Estimated by a model fitted to DFT

1. A15 W(100)/NdPdBi(100): ML-estimated r2SCAN+rVV10 (remark: this method failed a lab check: work of separation) work of interfacial separation 3.21 J/m²